Rough figures, taken from calculations and perturbed at random

When substitutional C on the O site and one Li atom in an interstitial position on neighbouring sites in monoclinic HfO2 is calculated with approximate HSE06 (remark: some electrons of Li_i(-1) may be the host's own), the binding energy (positive if they attract) (Fermi level at the conduction band's bottom) is 0.47 eV.